A fitted model's guesses for real and hypothetical materials:

ML-HSE06+SOC run on junction between In0.125Al0.6875Ga0.1875N and AlGaN (12.5% Al), (0001) orientation, at the in-plane lattice constant of Al0.6875Ga0.3125N (remark: this method failed a lab check) finished: electron barrier from the first layer into the second = -0.2 eV
ML-HSE06+SOC run on junction between In0.5Al0.125Ga0.375As and In0.0625Al0.625Ga0.3125As0.6875Sb0.3125, (001) orientation, at the in-plane lattice constant of GaAs (remark: this method failed a lab check) finished: electron barrier from the first layer into the second = 0.5 eV
ML-HSE06+SOC run on In0.875Ga0.125As/In0.125Al0.875P on In0.25Al0.75As(001) (remark: this method failed a lab check) finished: electron barrier from the first layer into the second = 0.5 eV
ML-HSE06+SOC run on Cd0.25Mg0.75Te/InSb on CdTe(001) (remark: this method failed a lab check) finished: electron barrier from the first layer into the second = -1.1 eV
ML-HSE06+SOC run on junction between SiGe (56.25% Ge) and AlAs, (001) orientation, at the in-plane lattice constant of Ge (remark: this method failed a lab check) finished: electron barrier from the first layer into the second = 0.2 eV
ML-HSE06+SOC run on In0.8125Ga0.1875As0.1875P0.8125/ZnS0.25Se0.75 on GaSb(001) (remark: this method failed a lab check) finished: electron barrier from the first layer into the second = 0.3 eV
ML-HSE06+SOC run on InP/GaAs0.375P0.625 on Al0.125Ga0.875P(001) (remark: this method failed a lab check) finished: electron barrier from the first layer into the second = 0.5 eV
ML-HSE06+SOC run on junction between InAlN (18.75% In) and In0.125Al0.5Ga0.375N, (0001) orientation, at the in-plane lattice constant of GaN (remark: this method failed a lab check) finished: electron barrier from the first layer into the second = -0.1 eV
ML-HSE06+SOC run on junction between SiGe (78.125% Ge) and SiGe (50% Ge), (001) orientation, at the in-plane lattice constant of GaAs (remark: this method failed a lab check) finished: electron barrier from the first layer into the second = -0.3 eV
ML-HSE06+SOC run on junction between ZnSTe (68.75% Te) and InAlAs (37.5% In), (001) orientation, at the in-plane lattice constant of GaSb (remark: this method failed a lab check) finished: electron barrier from the first layer into the second = -0.2 eV
ML-HSE06+SOC run on junction between ZnSTe (31.25% Te) and GaAsP (68.75% P), (001) orientation, at the in-plane lattice constant of GaP (remark: this method failed a lab check) finished: electron barrier from the first layer into the second = 0.1 eV
ML-HSE06+SOC run on InAs/Al0.6875Ga0.3125As on Hg0.3125Mg0.6875Se(110) (remark: this method failed a lab check) finished: electron barrier from the first layer into the second = 0.8 eV
ML-HSE06+SOC run on ZnS0.5625Te0.4375/Cd0.125Mg0.875S0.4375Se0.5625 on InAs(001) (remark: this method failed a lab check) finished: electron barrier from the first layer into the second = 0.2 eV
ML-HSE06+SOC run on junction between HgZnTe (31.25% Hg) and InAsP (81.25% P), (001) orientation, at the in-plane lattice constant of InP (remark: this method failed a lab check) finished: electron barrier from the first layer into the second = -0.6 eV
ML-HSE06+SOC run on junction between In0.3125Al0.6875As0.0625P0.9375 and AlP, (001) orientation, at the in-plane lattice constant of GaAs (remark: this method failed a lab check) finished: electron barrier from the first layer into the second = -0.3 eV
ML-HSE06+SOC run on junction between ZnCdSe (56.25% Zn) and Al0.5Ga0.5As0.4375Sb0.5625, (001) orientation, at the in-plane lattice constant of InP (remark: this method failed a lab check) finished: electron barrier from the first layer into the second = 0.8 eV